Estimates, from a fitted model

# ML-estimated energy gap [electronvolts]
B2FKO6SrZn2 = 4.49
V0.2CuAs1.8O4 = 2.10
MgInAlS4 = 3.28
CsCr0.99Mo0.01P2O7 = 3.09
LiGd2SiIO9 = 4.27
InSnTeAs = 0.19
InH5CI2.14Br0.86N2 = 2.34
SeSiTe = 1.76
Ca3In8Se12S3 = 1.99
Na2Al2GeSe2 = 1.61
Zn3Ga2Sb4 (space group Pnma, no. 62) = 0.67
Cs0.8Rb3.2O6 = 2.13
CSi3S4Br7 (space group P2_1/c, no. 14) = 3.52
Ba3ZnN2O = 1.37
HfP4 = 0.43
Be2SnGeAs4 (space group I-4, no. 82) = 1.23
Mg1.88Sr0.12C3 (space group Pnnm, no. 58) = 2.38
Al0.68In0.32N = 3.58
Ba3Zr2Se7 = 0.85
CsF0.71Cl0.29 (space group Fm-3m, no. 225) = 8.47
N2H7Tb3Se = 2.51
Ta8Cu2O21 = 2.26
CsIn(SnTe3)2 = 1.10
K2PtO3 = 1.39
LiSb(SO4)2 = 4.78
LaTaO2Br (space group Imma, no. 74) = 1.05
CuH12Cl2O6 = 3.58
Hg0.92Mg0.08Se = 0.59
Ba3Zr2Se4S3 = 1.10
Ga4GeSe7 = 2.48
Ca1.8Be0.2PbO4 = 2.74
KIn(IO3)4 = 4.17